{"compound": "melt-quenched amorphous Mg₃₄.₇Si₁₂.₂O₄₁.₅N₁₁.₇", "method": "an ML model of a learned potential", "density (d) [g/cc]": 2.86}
{"compound": "Ba₂Sc₄SeO₇", "space_group": "Pnma", "method": "ML-DD-r²SCANH with spin-orbit coupling", "predicted bandgap [eV]": 3.96}